Throughout this document, values are a machine-learned model's estimates of what the named functional would produce, not calculations or measurements. Some random noise has been added.

For the CuAu(101)/rhombohedral oxyfluoride-type YOF(0001) interface with 7.3 atoms/nm² of C (remark: this method failed a lab check: a work of adhesion's change between two substrates), surrogate r2SCAN+rVV10 gives the work of separation after relaxation as 0.4 J/m².
With the surrogate r²SCAN functional, the work of separation after relaxation for Cr(110) on B-type pentoxide-type Ta2O5(111) with an amount of Cl equivalent to 1/3 ML trapped beneath the film (remark: not checked against measurements) works out to about 0.1 J/m².
Surrogate r²SCAN predicts the work of separation (relaxed separated slabs minus the joined interface, per unit area, with the impurity on its preferred side) for the NiAl(110)/fluorite-type NiSi2(110) stack with O at a dose of 1.2e15 cm^-2 between the layers (remark: not checked against measurements) to be 0.8 J/m².
For Cd(0001) on B-terminated aluminium diboride-type NbB2(0001) with 12.0 atoms of Cl per square nanometre where the two meet (remark: not checked against measurements), we find the surrogate r²SCAN work of adhesion (energy per area to part the interface into relaxed surfaces, leaving the impurity where the energy is lower) to be 0.00 J/m².
Entry for a film of Cu3Au(111) on rhombohedral trifluoride-type AlF3(10-10) with 5.0e14 atoms/cm² of F at the interface (remark: not checked against measurements): surrogate r²SCAN relaxed work of adhesion = 0.41 J/m².
If you need the film-substrate work of separation (including relaxation, with the impurity remaining on the surface where it is more stable) for the TiN(001)/Hf-terminated orthorhombic perovskite-type SrHfO3(101) stack with P impurities at 9.0e14 cm⁻² between the layers (remark: this method failed a lab check: a work of adhesion's change between two substrates), surrogate r2SCAN+rVV10 gives about 0.9 J/m².
In the case of Ti(0001) on rock salt-type ScN(001) with 12.9 H atoms per square nanometre trapped beneath the film (remark: this method failed its lab check), the work of adhesion (energy per area to part the interface into relaxed surfaces, leaving the impurity where the energy is lower) from surrogate r2SCAN+rVV10 is 2.1 J/m².
The surrogate r²SCAN functional places the relaxed separation work for Rh(111) in contact with fluorite-type ThO2(111) across an interface containing a sheet density of 5.5e14 H atoms per cm² (remark: not checked against measurements) at 0.9 J/m².
With surrogate r²SCAN, the relaxed separation work (lower of the values for leaving the impurity on the film or on the substrate) for the Pd(001)/TaN-terminated TaN(10-11) (tungsten carbide type) junction incorporating 3.3 O atoms per square nanometre (remark: not checked against measurements) is 1.4 J/m².
If surrogate r²SCAN is used for Pd(001) bonded to ζ-Fe2N-type W2C(111) with 6.1 H atoms per square nanometre in between (remark: not checked against measurements), the resulting relaxed work of separation is 2.9 J/m².
Estimated relaxed work of separation for Ta(110) bonded to M′-fergusonite-type YTaO4(010) with F at a dose of 1.2e15 cm^-2 in between (remark: not checked against measurements) (surrogate r²SCAN): 0.03 J/m².
For Au(001) bonded to spinel-type MgGa2O4(001) with Zr impurities at 1.0e15 cm⁻² in between (remark: not checked against measurements), the surrogate r²SCAN relaxed separation energy per unit area is about 1.8 J/m².
Going by surrogate r²SCAN, the relaxed separation energy per unit area for the Au(111)/MnP-type NiGe(011) boundary decorated with B at an areal density of 12.2 nm^-2 (remark: not checked against measurements) should be 1.2 J/m².
We consider the Au(111)/FeSi-type RhSi(001) interface after the addition of 1.2e15 O atoms per square centimetre (remark: this method has passed no lab check, and failed one on pairs that react), for which the surrogate r2SCAN+rVV10 work of separation after relaxation is about 0.8 J/m².
For the relaxed interfacial work of separation of a layer of Ag(111) on a substrate of FeB-type HfSi(111) with C at 1/3 monolayer coverage sandwiched between them (remark: not checked against measurements), surrogate r²SCAN yields about 1.60 J/m².
Within the surrogate r2SCAN+rVV10 approximation, the work of adhesion (energy per area to part the interface into relaxed surfaces, leaving the impurity where the energy is lower) for Ag(111)/rock salt-type TiN(110) with 0.70 ML of N between film and substrate (remark: this method has passed no lab check, and failed one on pairs that react) takes the value 2.01 J/m².
